Estimates, from a fitted model

# ML-estimated resistivity [μΩ cm]; ML-estimated shear modulus [gigapascals]; ML-estimated linear thermal expansion coefficient [10⁻⁶/K]; ML-estimated formation enthalpy [eV atom⁻¹]
LaAlGe₄Rh₈ | 77, 78, 10.9, -0.74
Nb₃Al₂C (P4₁32) | 100, 110, 7.9, -0.56
ZnLuSi | 62, 60, 12.4, -0.63
Hf3S4 | 80, 55, 9.7, -1.72
Pd₃Mg₇ (P6₃mc) | 15, 27, 18.2, -0.47
Sc₃Ni₂Ge | 74, 48, 12.7, -0.70
Sn₉Li₄ | 30, 16, 23.6, -0.25
Au₃Ga₂K | 33, 23, 20.9, -0.31
Zr₄Mn₂O | 160, 59, 10.2, -0.95
MnFeBi | 210, 33, 17.4, 0.04
Ni₂KO₂ | 100, 29, 21.4, -1.21
Ni₂CuS₂ | 72, 39, 13.8, -0.40
Mg3Cu9Ir7S2 | 46, 62, 10.8, -0.24
Dy₀.₉₄Nd₀.₀₆P | 68, 62, 9.8, -1.74
LaSb₁.₃Bi₀.₇ | 100, 27, 14.9, -0.96
Er(RuGe)2 | 49, 58, 10.5, -0.66
Nb₀.₈₅Mo₀.₁₅ | 18, 41, 7.3, -0.05
Pt₁.₂₄Co₀.₇₆ | 14, 90, 13.2, -0.11
InTa₃La₂Ti₉C₁₃ | 67, 130, 7.9, -0.79
PbGd | 47, 28, 14.7, -0.70
Eu₀.₂Ba₀.₈CuBi | 110, 27, 16.8, -0.61
La0.91Bi0.09Co1.91As2 | 90, 54, 16.1, -0.76
Si₀.₇Ta₀.₃ (Im3̄m) | 43, 150, 8.3, -0.45
CeY₉AlB₁₂Rh₂₄ | 51, 90, 9.5, -0.81
Mo₀.₈₅Ta₀.₁₅ | 6.8, 120, 5.6, -0.09
Cu₄RbSe₃ | 170, 16, 32.5, -0.45
Ag₄CeSb₁₂ (Im3̄) | 140, 26, 15.5, -0.17
ZrAl₀.₁Be₄.₉ (P6/mmm) | 30, 120, 9.0, -0.29
Cd₆Gd₄Na | 77, 22, 19.4, -0.36
TiZrN | 41, 100, 6.9, -1.41
LaTi3Sn | 170, 37, 10.7, -0.43
Ce3InC0.8593Li0.0747N0.025 | 190, 31, 10.1, -0.53